Estimated by a model fitted to DFT

R-3m Bi(01-12) on R-3m RbTbS2(10-14) | ML-estimated r²SCAN+rVV10 (remark: this method failed a lab check: work of separation) | work of separation: 0.4 J/m²
P42/mnm TaO2(100) on P63/m Si3N4(10-10) | ML-estimated r²SCAN+rVV10 (remark: this method failed a lab check: work of separation) | work of separation: 1.7 J/m²
Pm-3m CsPbF3 (100)/R-3m Ba2PCl (10-14) interface | ML-estimated r²SCAN+rVV10 | work of separation: 1 J/m²
Fm-3m ErSb (100)/R-3 CrCl3 (0001) interface | ML-estimated r²SCAN+rVV10 (remark: this method failed a lab check: work of separation) | work of separation: 0.5 J/m²
R-3m Ti8C5(01-12) on I41md TaP(001) | ML-estimated r²SCAN+rVV10 | work of separation: 3.7 J/m²
P63/mmc InSe (0001)/Fm-3m GeTe (111) interface | ML-estimated r²SCAN+rVV10 | work of separation: 0.4 J/m²
Pm-3m Ni3Ge (111)/I41/a SrAu2O4 (110) interface | ML-estimated r²SCAN+rVV10 (remark: this method failed a lab check: work of separation) | work of separation: 2.8 J/m²
C49-structured TiSi2 (010)–CuPd (110) interface | ML-estimated r²SCAN+rVV10 (remark: this method has passed no lab check, and failed one on pairs that react) | work of separation: 3.7 J/m²
I4/mmm Pt2Si (100)/P63/mmc InSe (0001) interface | ML-estimated r²SCAN+rVV10 (remark: this method failed a lab check: work of separation) | work of separation: 0.6 J/m²
Fm-3m Al (111)/Pm-3m TbMg (111) interface | ML-estimated r²SCAN+rVV10 | work of separation: 2.3 J/m²
Pm-3m TaIr3 (110)/P6/mmm YSi2 (10-10) interface | ML-estimated r²SCAN+rVV10 | work of separation: 4.8 J/m²
Fm-3m Ir (110)/Pm-3m ZrIr3 (111) interface | ML-estimated r²SCAN+rVV10 | work of separation: 5 J/m²
R-3m TlBiS2 (10-14)/Pnma LaYO3 (100) interface | ML-estimated r²SCAN+rVV10 | work of separation: 1 J/m²
I4/m Ti5Se4(100) on Fm-3m PbS(110) | ML-estimated r²SCAN+rVV10 (remark: this method failed a lab check: work of separation) | work of separation: 0.5 J/m²
P6/mmm AlB2 (0001)/P42/nmc HfO2 (101) interface | ML-estimated r²SCAN+rVV10 (remark: this method failed a lab check: work of separation) | work of separation: 1.4 J/m²
Pm-3m NbRh3 (110)/C2/m Ni3Sn4 (001) interface | ML-estimated r²SCAN+rVV10 | work of separation: 3.5 J/m²